# Neural-network predictions for real and hypothetical materials

We ran an ML model of a dielectric-dependent hybrid + SOC on the BaTi0.5Ge0.5O3/LaScO3 heterojunction, (001) orientation, at the in-plane lattice constant of BaTi0.5Ge0.5O3 (remark: this method failed a lab check) and found that its conduction band offset Ec(second layer) − Ec(first layer) is 1.8 eV.
We ran an ML model of a dielectric-dependent hybrid + SOC on K0.5Ag0.5TaO3/AgTaO3 on Sr0.5Pb0.5Zr0.25Sn0.75O3(001) (remark: this method failed a lab check) and found that its conduction band offset Ec(second layer) − Ec(first layer) is 0.1 eV.